# A fitted model's guesses for known or invented materials

cubic Ir(100) deposited on tetragonal NiSi3P4(102)
functional: ML-r2SCAN+rVV10
remark: this method failed a lab check
work of separation: 4.30 J/m²

Fe in Im-3m, dilute Zn solute
functional: ML-r2SCAN meta-GGA
heat of solution from its element: 0.32 eV

amorphous Ta51Mg25Zr24 oxide
functional: ML-r2SCAN+rVV10
remark: a learned potential made the glass
Young's modulus: 111 GPa

PdGe(111) slab in Pm-3m, cubic
functional: ML-RPBE
adsorption energy of O by RPBE: 0.74 eV

PbZrO3/Ba0.5Pb0.5HfO3 on PbSnO3(001)
functional: an ML model of a dielectric-dependent hybrid+SOC
remark: this method failed a lab check
hole barrier from the first layer into the second: 0.37 eV

BiScO3/Sr0.5Ba0.5HfO3 interface on a (001) Y0.5Bi0.5ScO3 substrate
functional: an ML model of a dielectric-dependent hybrid+SOC
remark: this method failed a lab check
hole barrier from the first layer into the second: 1.30 eV

orthorhombic GeAsSe(001)/orthorhombic Bi2TeO5(100) heterostructure
functional: ML-r2SCAN+rVV10 with HSE06 band edges
valence offset (film less substrate): 0.06 eV

N-terminated diamond(001) covered by Ta2Ni
functional: ML-r2SCAN meta-GGA
interface energy: 2.44 J/m²

Sr7Cu16MgO24 in P1
functional: ML-r2SCAN meta-GGA
bulk modulus: 104 GPa

Sr2YTa3O11 in P1, triclinic, neutral V_Ta center, Ta-rich chemical potentials
functional: ML-r2SCAN meta-GGA
formation energy: 15.34 eV

GaN with a GaYO3 overlayer
functional: ML-r2SCAN with hybrid band edges
remark: a learned potential made the glass; this method failed a lab check
electron barrier: 0.98 eV

Hf2(AsO4)2(SO4) in Cc, monoclinic
functional: ML-HSE06 hybrid DFT
estimated band gap: 6.68 eV

Pt3CNO3 in P-62m, hexagonal, neutral V_C center, C-rich chemical potentials
functional: ML-r2SCAN meta-GGA
formation energy: 1.67 eV

amorphous Si0.67Ca0.26Nb0.07Ox
functional: ML-r2SCAN with HSE06's shift
remark: a learned potential made the glass; this method failed a lab check
estimated Tauc gap: 5.00 eV

Zn3BiN3 in P21/c, (11-2) surface, from the bulk band edges
functional: ML-HSE06 hybrid DFT
ionization potential: 4.92 eV

W in Pm-3n, dilute Se solute
functional: ML-r2SCAN meta-GGA
heat of solution from its element: 2.69 eV